ditungsten carbide (101) (Pbcn)/zinc pyrovanadate (021) (C2/m) interface
functional: ML-r2SCAN+rVV10
remark: this method failed a lab check
work of separation W_sep: 2.63 J/m^2

silver indium telluride (110) (I4̄2d)/lutetium oxide (100) (Ia3̄) interface
functional: ML-r2SCAN+rVV10
remark: this method failed a lab check
work of separation W_sep: 0.98 J/m^2